Machine-learning estimates, not calculations

ML-r2SCAN+rVV10 gives LuIr$_2$(110) covered by TaN(10$\bar{1}$0) [P$\bar{6}$m2] an ideal work of separation (W$_{sep}$) of 2.94 J m-2.

ML-r2SCAN+rVV10 predicts that YSF(10$\bar{1}$0) covered by KMgH$_3$(110) has an ideal work of separation (W$_{sep}$) of 0.69 J m-2.

ML-r2SCAN+rVV10 gives tetragonal GeO$_2$(100) covered by VN(100) (remark: this method failed a lab check: work of separation) an ideal work of separation (W$_{sep}$) of 1.26 J m-2.

ML-r2SCAN+rVV10 gives NdAlO$_3$(10$\bar{1}$1) covered by InSe(0001) [P6$_3$/mmc] an ideal work of separation (W$_{sep}$) of 0.35 J m-2.

ML-r2SCAN+rVV10 gives P6/mmm YB2(10-11) on I4/m Nb4N5(001) an ideal work of separation (W$_{sep}$) of 2.48 J m-2.

ML-r2SCAN+rVV10 gives Pr$_2$O$_2$Se(0001) covered by NbGe$_2$(10$\bar{1}$0) (remark: this method failed a lab check: work of separation) an ideal work of separation (W$_{sep}$) of 1.4 J m-2.

ML-r2SCAN+rVV10 gives Ru(10$\bar{1}$0) covered by V$_3$B$_2$(110) an ideal work of separation (W$_{sep}$) of 5.97 J m-2.

ML-r2SCAN+rVV10 gives Sr$_2$SnS$_4$(100) covered by HoRh(110) (remark: this method failed a lab check: work of separation) an ideal work of separation (W$_{sep}$) of 1.52 J m-2.

ML-r2SCAN+rVV10 gives Hf(10$\bar{1}$0) covered by hexagonal NbN(10$\bar{1}$1) an ideal work of separation (W$_{sep}$) of 4.03 J m-2.

ML-r2SCAN+rVV10 predicts that Fd-3m LaPt2(110) on I-42d ZnGeP2(110) (remark: this method failed a lab check: work of separation) has an ideal work of separation (W$_{sep}$) of 2.28 J m-2.

ML-r2SCAN+rVV10 predicts that LaGa$_2$(10$\bar{1}$2) covered by TiB$_2$(10$\bar{1}$1) has an ideal work of separation (W$_{sep}$) of 2.2 J m-2.

ML-r2SCAN+rVV10 predicts that RbLuS$_2$(0001) covered by Bi(01$\bar{1}$2) (remark: this method failed a lab check: work of separation) has an ideal work of separation (W$_{sep}$) of 0.24 J m-2.

ML-r2SCAN+rVV10 gives Fm-3m Ca(110) on Fm-3m Co2FeAl(110) an ideal work of separation (W$_{sep}$) of 2.27 J m-2.

ML-r2SCAN+rVV10 predicts that ZrB$_{12}$(111) covered by HfRu(110) has an ideal work of separation (W$_{sep}$) of 5.29 J m-2.

ML-r2SCAN+rVV10 predicts that Fm-3m Au(100) on P2/c MgWO4(110) (remark: this method failed a lab check: work of separation) has an ideal work of separation (W$_{sep}$) of 0.48 J m-2.

ML-r2SCAN+rVV10 gives Zr(0001) on olivine-type BeAl$_2$O$_4$(100) (remark: this method failed a lab check: a work of adhesion's change between two substrates) a separation work of 2.29 J m-2.

ML-r2SCAN+rVV10 predicts that cubic ZnS(110) covered by Ge$_2$Sb$_2$Te$_5$(0001) has an ideal work of separation (W$_{sep}$) of 0.27 J m-2.

ML-r2SCAN+rVV10 predicts that Fm-3m Rh(100) on Pnma InSbS3(001) (remark: this method failed a lab check: work of separation) has an ideal work of separation (W$_{sep}$) of 2.4 J m-2.

ML-r2SCAN+rVV10 gives Pb(111) on Al-ended Ti3AlC2(0001) (312 MAX structure) (remark: this method has passed no lab check, and failed one on pairs that react) a separation work of 1.32 J m-2.

ML-r2SCAN+rVV10 gives ScAuSn(100) covered by Nb$_4$O$_5$(100) (remark: this method failed a lab check: work of separation) an ideal work of separation (W$_{sep}$) of 2.35 J m-2.

ML-r2SCAN+rVV10 gives CuAu(001) covered by TiGe$_2$(001) an ideal work of separation (W$_{sep}$) of 2.85 J m-2.

ML-r2SCAN+rVV10 predicts that AgBr(100) covered by α-W(100) (remark: this method failed a lab check: work of separation) has an ideal work of separation (W$_{sep}$) of 2 J m-2.

ML-r2SCAN+rVV10 gives KF(100) covered by ZrSiS(001) (remark: this method failed a lab check: work of separation) an ideal work of separation (W$_{sep}$) of 0.23 J m-2.

ML-r2SCAN+rVV10 gives P42/mnm RuO2(100) on F-43m ZnS(110) (remark: this method failed a lab check: work of separation) an ideal work of separation (W$_{sep}$) of 0.62 J m-2.